ML-r2SCAN predicts that glassy 20Sc2O3·37.3TiO2·29.3SiO2·13.3Al2O3 (remark: a learned potential made the glass) has an energy of formation of -3.19 eV per atom.
ML-r2SCAN predicts that triclinic Ca3Hf4Zr8Zn9O36 in P1 has a heat of formation of -3.05 eV per atom.
ML-r2SCAN gives glassy Mg0.64Si0.36O0.782N0.385 (remark: a learned potential made the glass) an energy of formation of -2.26 eV per atom.
ML-r2SCAN predicts that BaSr3Zn6Ga8Co2 in Pmmm has a modulus of rigidity (G) of 38.3 GPa.